Estimated by a model fitted to DFT

Calculations on a Ga–Zn defect pair (Ga(Si)–Zn(C)) in 4H-SiC (No. 186) with ML-hybrid DFT (HSE06) (remark: shallow levels aren't counted) yield a transition level below conduction band (-2/-3) of 0.35 eV.
Calculations on Si on N's site next to Te on N's site in wurtzite GaN (P63mc) with ML-estimated hybrid DFT (HSE06) (remark: shallow levels aren't counted) yield a transition level below conduction band (+2/+1) of 2.15 eV.
With surrogate hybrid DFT (HSE06), we obtain for Mg on Ge's site next to interstitial Li in alpha-quartz GeO2 (P3121) (remark: shallow levels aren't counted) a transition level below conduction band (+1/0) of 3.7 eV.
With ML-hybrid DFT (HSE06), we obtain for a Sr–vacancy defect pair (Sr(Si)–V(N)) in β-Si₃N₄ (remark: shallow levels aren't counted) a transition level below conduction band (+1/-1) of 4.1 eV.
Calculations on a Be–Ga defect pair (Be(Ti)–Ga(O)) in rutile (TiO₂) with estimated hybrid DFT (HSE06) (remark: shallow levels aren't counted) yield a transition level below conduction band (+3/+1) of 1.48 eV.
Calculations on a Mg–Mo defect pair (Mg(Hf)–Mo(Hf)) in monoclinic HfO₂ (No. 14) with estimated hybrid DFT (HSE06) (remark: shallow levels aren't counted) yield a transition level below conduction band (+2/0) of 4.82 eV.
Calculations on an Ag–C defect pair (Ag(Si)–C(N)) in sinoite (Si₂N₂O) with ML-hybrid DFT (HSE06) (remark: shallow levels aren't counted) yield a transition level below conduction band (-2/-3) of 2.58 eV.
Calculations on Mg on Y's site next to interstitial O in cubic Y2O3 (Ia-3) with surrogate hybrid DFT (HSE06) (remark: shallow levels aren't counted) yield a transition level below conduction band (-1/-3) of 3.18 eV.
Calculations on a Mo–Ta defect pair (Mo(Ga)–Ta(Ga)) in monoclinic Ga₂O₃ with estimated hybrid DFT (HSE06) (remark: shallow levels aren't counted) yield a transition level below conduction band (+2/+1) of 0.97 eV.
Calculations on a C–Li defect pair (C(Zn)–Li(Zn)) in zinc blende ZnSe (No. 216) with ML-hybrid DFT (HSE06) (remark: shallow levels aren't counted) yield a transition level below conduction band (+1/-1) of 0.76 eV.
With surrogate hybrid DFT (HSE06), we obtain for a Cu–Na defect pair (Cu(Ga)–Na(Ga)) in zinc blende GaAs (remark: shallow levels aren't counted) a transition level below conduction band (-3/-4) of 0.07 eV.
With surrogate hybrid DFT (HSE06), we obtain for a Be–Na defect pair (Be(Zr)–Naᵢ) in monoclinic ZrO₂ (remark: shallow levels aren't counted) a transition level below conduction band (+2/+1) of 4.67 eV.
Calculations on an As–Ca defect pair (As(Zr)–Ca(Zr)) in ordered Hf₀.₅Zr₀.₅O₂ (No. 7) (ordered alloy) with surrogate hybrid DFT (HSE06) (remark: shallow levels aren't counted) yield a transition level below conduction band (-1/-3) of 1.83 eV.
With surrogate hybrid DFT (HSE06), we obtain for an As–K defect pair (As(Si)–K(Ge)) in zinc blende Si₀.₅Ge₀.₅ (ordered alloy) (remark: shallow levels aren't counted) a transition level below conduction band (0/-1) of 0.45 eV.
With ML-hybrid DFT (HSE06), we obtain for a Mg–P defect pair (Mg(Al)–P(O)) in rhombohedral perovskite LaAlO₃ (remark: shallow levels aren't counted) a transition level below conduction band (-1/-2) of 2.64 eV.
Calculations on substitutional Lu on the In site neighboring vanadium in an interstitial position in Ga1 In1 O4 Zn1 (No. 10) (ordered alloy) with ML-hybrid DFT (HSE06) (remark: shallow levels aren't counted) yield a transition level below conduction band (+1/0) of 0.09 eV.
Calculations on Be on Al's site next to Cl on O's site in α-Al2O3 (R-3c) with ML-predicted hybrid DFT (HSE06) (remark: shallow levels aren't counted) yield a transition level below conduction band (+3/+2) of 8.07 eV.
With surrogate hybrid DFT (HSE06), we obtain for an Ag–Ga defect pair (Ag(In)–Ga(In)) in bixbyite In₂O₃ (remark: shallow levels aren't counted) a transition level below conduction band (0/-1) of 1.41 eV.
With ML-estimated hybrid DFT (HSE06), we obtain for a P–Cr defect pair (P(In)–Crᵢ) in zinc blende InP (remark: shallow levels aren't counted) a transition level below conduction band (+1/0) of 0.38 eV.
Calculations on a Si–Zr defect pair (Si(B)–Zr(B)) in h-BN with ML-estimated hybrid DFT (HSE06) (remark: shallow levels aren't counted) yield a transition level below conduction band (+2/+1) of 3.23 eV.
Calculations on a Be–Li defect pair (Beᵢ–Liᵢ) in sphalerite ZnTe with ML-estimated hybrid DFT (HSE06) (remark: shallow levels aren't counted) yield a transition level below conduction band (+3/+1) of 1.3 eV.
With ML-estimated hybrid DFT (HSE06), we obtain for As on F's site next to Sn on Ca's site in CaF2 (Fm-3m) (remark: shallow levels aren't counted) a transition level below conduction band (+4/+2) of 6.95 eV.
Calculations on Be on W's site next to F on S's site in 2H-WS2 (P63/mmc) with surrogate hybrid DFT (HSE06) (remark: shallow levels aren't counted) yield a transition level below conduction band (-1/-2) of 0.7 eV.
Calculations on a Na–Nb defect pair (Na(Hf)–Nb(Si)) in zircon-type HfSiO₄ with ML-estimated hybrid DFT (HSE06) (remark: shallow levels aren't counted) yield a transition level below conduction band (-2/-3) of 1.5 eV.
With ML-estimated hybrid DFT (HSE06), we obtain for an As–Ga defect pair (As(N)–Ga(Al)) in wurtzite AlN (remark: shallow levels aren't counted) a transition level below conduction band (+3/+2) of 5.12 eV.
With ML-predicted hybrid DFT (HSE06), we obtain for S on Ge's site next to interstitial vanadium (V, which isn't a vacancy) in diamond-cubic Ge (Fd-3m) (remark: shallow levels aren't counted) a transition level below conduction band (+1/0) of 0.15 eV.
With ML-predicted hybrid DFT (HSE06), we obtain for a S–S defect pair (S(Zn)–S(Zn)) in sphalerite (ZnS) (remark: shallow levels aren't counted) a transition level below conduction band (+1/0) of 2.71 eV.